Neural-network predictions for known or invented materials (not calculations):

Calculations on Im-3m Fe(100) on I-42m Cu2CdSnS4(001) with ML-r2SCAN+rVV10 with HSE06 band edges (remark: this method failed a lab check) yield an electron barrier of 0.48 eV.
With ML-r2SCAN+rVV10, we obtain for the Mo-ended SrMoO$_{3}$(001)/Ir(001) interface (remark: this method failed a lab check) a work of separation of 3.20 J/m².
With ML-DFT (PBEsol), we obtain for Zr$_{6}$FeNi$_{2}$N$_{6}$ in I4/mmm, tetragonal an estimated band gap of 0.00 eV.
With ML-r2SCAN+rVV10 with HSE06 band edges, we obtain for V(110) on SrO(001) (rock salt structure) an electron barrier of 0.69 eV.
Calculations on a (11$\bar{2}$0)-oriented surface of AlAs (aluminium arsenide) in P6$_{3}$mc, hexagonal with ML-r2SCAN+rVV10 yield an ionization potential of 5.67 eV.
With ML-r2SCAN, from the Fermi surface, we obtain for NiRhAs4 in P21/c a mean plasma frequency of 2.93 eV.
Calculations on KAgS in Pnma (at 300 K) with ML-r2SCAN+rVV10 yield an isotopically pure lattice thermal conductivity of 1.02 W/(m K).
With ML-DFT (r2SCAN), we obtain for a (10$\bar{1}$0)-oriented surface of Sr$_{2}$YbRuO$_{6}$ in P6$_{3}$mc, hexagonal a surface energy of 1.18 J/m².
With an ML model of a learned potential, we obtain for melt-quenched amorphous Se$_{58}$Sb$_{24}$Ge$_{18}$ a density of 4.82 g/cm³.
Calculations on Ga$_{2}$GeTe in I$\bar{4}$2d, tetragonal with ML-r2SCAN+rVV10 yield a mean lattice thermal conductivity with one isotope of each element at 300 K by the Boltzmann equation in r2SCAN of 11.1 W/(m K).
With ML-DFT (r2SCAN), we obtain for the (0001) surface of K2Cu(SO4)2 in R-3m an ionization potential of 5.01 eV.
Calculations on LaInSeS in I$\bar{4}$2d, tetragonal with ML-r2SCAN and r2SCAN+rVV10 yield a static permittivity of 33.7.
With ML-DFT (r2SCAN), we obtain for Rh$_{5}$As in Cmme, orthorhombic a plasma frequency of 3.99 eV.
Calculations on O-site Cl in CaPd$_{2}$O$_{2}$(SeO$_{4}$) in P$\bar{1}$, triclinic (in the growth limit that most favours this defect) with ML-r2SCAN with HSE06 band edges (remark: further charges may be stable) yield a formation energy with Fermi level in mid gap of 2.15 eV.
With ML-hybrid DFT (HSE06), we obtain for Ba$_{3}$V$_{3}$O$_{8}$ in P$\bar{1}$, triclinic an estimated band gap of 1.43 eV.
Calculations on a pair of Al_Si and Si_Al antisite defects in Zr$_{4}$Al$_{4}$Si$_{7}$ in I4/mmm, tetragonal (charge: 0) with ML-DFT (r2SCAN) yield an energy to exchange two nearby atoms of 0.54 eV.
With ML-DFT (r2SCAN), we obtain for LuCr$_{2}$Ga$_{4}$ in I4/mmm, tetragonal an energy of formation of -0.33 eV per atom.
With ML-r2SCAN+rVV10, we obtain for cubic Li$_{3}$Sb(100) covered by orthorhombic CaZrO$_{3}$(010), lattice match 2 (remark: this method failed a lab check) a work of separation of 1.55 J/m².
Calculations on the (110) surface of Sr4SeTe3 in P-43m with ML-r2SCAN+rVV10 yield a surface energy of 0.48 J/m².
Calculations on a (10$\bar{1}$1)-oriented surface of VPt$_{3}$ in P6$_{3}$/mmc, hexagonal with ML-DFT (r2SCAN) yield a work function of 4.97 eV.
With ML-DFT (r2SCAN), we obtain for Ba$_{2}$Sr$_{4}$Al$_{3}$InO$_{12}$ in P4$_{2}$/mnm, tetragonal a mean electron mass of 0.48 electron masses.
Calculations on the Pd impurity in Al at T = 750 K with ML-DFT (r2SCAN) yield a free energy of segregation to grain boundaries of -0.37 eV.
Calculations on O on Bi's site in Sm3Au3Bi4 in I-43d (in the growth that favours it most) with ML-r2SCAN+rVV10 with HSE06 band edges (remark: further charges may be stable) yield a formation energy with Fermi level in mid gap of 3.66 eV.
With ML-r2SCAN+rVV10, we obtain for SiAs (silicon monoarsenide) in C2/m, monoclinic an energy of formation of -0.11 eV per atom.